Surrogate-model predictions

## Be2C(111) [Fm-3m]/AgCu2PS4(010) [Pmn21] stack
surrogate r2SCAN+rVV10 results
work of separation: 0.63 J/m²

## Co2Al9(001) [P21/c]/AlTi4N3(0001) [P63/mmc] stack
surrogate r2SCAN+rVV10 results
work of separation: 4.23 J/m²

## AgScO2(01-12) [R-3m]/BaTiF6(10-10) [R-3m] stack
surrogate r2SCAN+rVV10 results
work of separation: 0.67 J/m²

## Ta2Se3(10-1) [P21/m]/MgGeN2(100) [Pna21] stack
surrogate r2SCAN+rVV10 results
remark: this method failed a lab check: work of separation
work of separation: 0.94 J/m²

## Be(0001) on a Mg-terminated KMgF3(001) substrate
surrogate r2SCAN+rVV10 results
remark: this method failed a lab check: a work of adhesion's change between two substrates
work of separation: 0.37 J/m²

## LaZn(110) [Pm-3m]/TiCoSb(110) [F-43m] stack
surrogate r2SCAN+rVV10 results
remark: this method failed a lab check: work of separation
work of separation: 2.42 J/m²

## La(111) on GaN(11−20) (wurtzite structure)
surrogate r2SCAN+rVV10 results
remark: this method failed its lab check
work of separation: 2.55 J/m²

## CdZnTe2(100) [P-4m2] [zincblende (110)]/RbBr(100) [Fm-3m] stack
surrogate r2SCAN+rVV10 results
work of separation: 0.2 J/m²

## TiAl(001) [P4/mmm]/MoC(10-10) [P-6m2] stack
surrogate r2SCAN+rVV10 results
work of separation: 6.96 J/m²

## Ta(110) on an IrSi(011) substrate
surrogate r2SCAN+rVV10 results
remark: this method has passed no lab check, and failed one on pairs that react
work of separation: 4.44 J/m²

## RbLaSe2(10-14) [R-3m]/ZnTe(110) [F-43m] stack
surrogate r2SCAN+rVV10 results
work of separation: 0.41 J/m²

## NiSi(001) [Pnma]/TaB2(10-11) [P6/mmm] stack
surrogate r2SCAN+rVV10 results
work of separation: 2.56 J/m²

## Fm-3m Fe3Si(110) on I41/a SrZnF4(001)
surrogate r2SCAN+rVV10 results
remark: this method failed a lab check: work of separation
work of separation: 1.16 J/m²

## Fm-3m RbBr(100) on R-3m AgInO2(01-12)
surrogate r2SCAN+rVV10 results
work of separation: 0.5 J/m²

## ScPd3(100) [Pm-3m]/KMgF3(100) [Pm-3m] stack
surrogate r2SCAN+rVV10 results
remark: this method failed a lab check: work of separation
work of separation: 1.05 J/m²

## Sb2TeSe2(0001) [R3m]/Pr2O2S(0001) [P-3m1] stack
surrogate r2SCAN+rVV10 results
work of separation: 0.47 J/m²